ML-DFT (r2SCAN) predicts that BaCaLuHO$_3$ (Cm) has a static dielectric constant ε$_0$ of 18. ML-DFT (r2SCAN) predicts that the InAlP$_2$(001)–ScSe interface has an interface energy per unit area of -0.1 J/m². ML-DFT (r2SCAN) predicts that the Bi$_7$Sb$_3$O$_{18}$ (100) surface (C2/m) has a γ$_{surf}$ of 0.6 J/m². ML-r²SCAN with HSE06 band edges predicts that a Se-on-P substitution ($\mathrm{Se_{P}}$) in palladium diphosphide (C2/c) (at the chemical potential limit most favorable to the defect) (remark: further charges may be stable) has a midgap formation energy of 0.6 eV.